Output of a DFT surrogate (not simulated directly).

[ML-r2SCAN shifted to the HSE06 gap] Zn3AlAsSe3 [C2221]: long-wavelength index of refraction = 2.58
[ML-r²SCAN] zirconium vanadium molybdenum carbide (ZrV2MoC4) [Pm-3m]: reflectivity at the dip = 40.3 %